NiAl(110)/TiSi-ended Ti5Si3(0001) interface by ML-r2SCAN+rVV10 (remark: this method failed a lab check) => work of separation 3.01 J/m²
Nb(110)/ML SnS2 contact by ML-r2SCAN+rVV10 with HSE06 band edges (remark: this method failed a lab check) => electron barrier 1.06 eV
Ni4Ga6O12(O2) in Fmm2, (120) surface by ML-r²SCAN => surface energy 1.38 J/m2
Ga2InN3 in Cc, #9, vanadium at the In position, at the chemical potential limit most favorable to the defect by ML-r2SCAN+rVV10 with HSE06 band edges (remark: further charges may be stable) => formation energy with Fermi level in mid gap -0.05 eV
NiScH4 in Cmc21, #36 by ML-PBEsol => phonon-limited resistivity at 300 K 25.9 μΩ cm
AgLa3SrSe3 in Cmcm, #63 by ML-r2SCAN+rVV10 => bulk modulus 61 GPa
molybdic oxide in Pnma, #62, Ti at the Mo position by an ML model of the study of a defect (r2SCAN, against HSE06's band edges) (remark: further charges may be stable) => defect's formation energy in mid-gap, under the growth that favours it 3.18 eV
P63mc CuI(10-10)/Fd-3m Ge(110) by ML-r2SCAN+rVV10 with HSE06 band edges => valence offset (film less substrate) -0.80 eV
junction between GaAs1−xSbx (x = 0.625) and GaAs1−xSbx (x = 0.4375), strained to In0.25Ga0.75As (001) by ML-HSE06 + spin-orbit coupling (remark: this method failed a lab check) => electron barrier from the first layer into the second -0.11 eV
potassium hexabromohafnate in Fm-3m, #225 by ML-r²SCAN => shear modulus 6.8 GPa
L21 InAu2Dy by ML-r²SCAN => shear modulus 23.5 GPa
junction between In0.125Al0.875As0.5Sb0.5 and AlAs, strained to InP (001) by ML-HSE06 + spin-orbit coupling (remark: this method failed a lab check) => electron barrier from the first layer into the second -0.34 eV